Machine-learning estimates, not calculations

rock-salt InTe (100) deposited on β-Mo2N (101) | estimated r2SCAN+rVV10 | work of separation: 2.64 J/m²
Heusler Co2FeSi (110) deposited on orthorhombic ScGe (010) | estimated r2SCAN+rVV10 | work of separation: 2.89 J/m²
orthorhombic ScAlN2 (010) [wurtzite (10-10)] deposited on orthorhombic SrHfO3 (001) | estimated r2SCAN+rVV10 | work of separation: 2.15 J/m²
orthorhombic Cu2GeTe3 (010) deposited on orthorhombic ScAlN2 (010) [wurtzite (10-10)] | estimated r2SCAN+rVV10 (remark: this method failed a lab check: work of separation) | work of separation: 1.17 J/m²
Pm-3m MgAg(100) on I4/mmm ZrAl3(001) | estimated r2SCAN+rVV10 | work of separation: 2.11 J/m²
P42/mnm CoGa3(001) on Fm-3m CaTe(100) | estimated r2SCAN+rVV10 (remark: this method failed a lab check: work of separation) | work of separation: 1.08 J/m²
cubic Fe (110) deposited on cubic In2O3 (110) | estimated r2SCAN+rVV10 (remark: this method failed a lab check: work of separation) | work of separation: 2.25 J/m²
trigonal Ag2F (01-11) deposited on fcc Au (111) | estimated r2SCAN+rVV10 | work of separation: 1.63 J/m²